Surrogate-model predictions for real and hypothetical materials (not first-principles results):

We ran ML-r2SCAN with HSE06 band edges on Mg2Er on β-Ga2O3(-201) (remark: this method failed a lab check; 4f levels left out) and found that its hole barrier is 4.5 eV.